ZnO(11-20) (P63mc) with a MgS(100) (Fm-3m) overlayer
functional: ML-r²SCAN+rVV10 with HSE06 band edges
valence-band edge of MgS above that of ZnO: 0.75 eV

Ca4Al6O13(100) (I-43m) with a CdSe(110) (F-43m) overlayer
functional: ML-r²SCAN+rVV10 with HSE06 band edges
valence-band edge of CdSe above that of Ca4Al6O13: 1.57 eV